Surrogate-model predictions:

According to ML-r²SCAN, RhNi2Pt (space group Pmmn) has a highest plasma frequency of 5.4 eV.

At the ML-r²SCAN level, Ag4Ga2Zn6LaSr (space group Immm) shows a highest plasma frequency of 5.2 eV.

According to ML-r²SCAN, MoIr3 (space group P4/mmm) has a highest plasma frequency of 7.5 eV.

At the ML-r2SCAN+rVV10 level, Y8GeSe4S3 (space group R-3m) shows a highest plasma frequency of 4.0 eV.

At the ML-r²SCAN level, Ta2VPSe2 (space group Pnma) shows a highest plasma frequency of 1.9 eV.

According to ML-r²SCAN, Zn2IrAgSr2 (space group P-4m2) has a highest plasma frequency of 3.6 eV.

At the ML-r²SCAN level, CuPdSn4 (space group C2/c) shows a highest plasma frequency of 5.6 eV.

According to ML-r²SCAN, La5Rh19P12 (space group P-62m) has a highest plasma frequency of 2.5 eV.

At the ML-r²SCAN level, Sr2Pt2In (space group C2/c) shows a highest plasma frequency of 2.9 eV.

According to ML-r²SCAN, Ba3InZr2O9 (space group P-3m1) has a highest plasma frequency of 1.4 eV.

At the ML-r²SCAN level, TiPdRhSr (space group P4/nmm) shows a highest plasma frequency of 3.8 eV.

At the ML-r²SCAN level, Os4PrB4 (space group P42/n) shows a highest plasma frequency of 2.4 eV.

At the ML-r²SCAN level, CuSc2Si3C3 (space group Pnma) shows a highest plasma frequency of 4.0 eV.

According to ML-r2SCAN+rVV10, Zr5PSe5 (space group C2/m) has a highest plasma frequency of 3.9 eV.

At the ML-r²SCAN level, Ga2Cu13 (space group P-1) shows a highest plasma frequency of 7.6 eV.

At the ML-r²SCAN level, Y2NbPt3 (space group P4/mmm) shows a highest plasma frequency of 5.4 eV.

At the ML-r²SCAN level, Al2Ti8SbN4 (space group Pmm2) shows a highest plasma frequency of 3.6 eV.

According to ML-r²SCAN, MgSc3Co6Ag3Sn5 (space group Pmma) has a highest plasma frequency of 2.5 eV.

According to ML-r²SCAN, BaPd2In (space group Pmmn) has a highest plasma frequency of 5.2 eV.

At the ML-r²SCAN level, ScTiGe4MoN5 (space group R-3m) shows a highest plasma frequency of 4.1 eV.

At the ML-r²SCAN level, SrLa5 (space group Cm) shows a highest plasma frequency of 2.2 eV.

According to ML-r²SCAN, In2Ti6S (space group P-62m) has a highest plasma frequency of 2.8 eV.

At the ML-r²SCAN level, Co2Ti6LaSrSb2As2 (space group P-3m1) shows a highest plasma frequency of 2.4 eV.

At the ML-r²SCAN level, CoCuY (space group C2/m) shows a highest plasma frequency of 3.4 eV.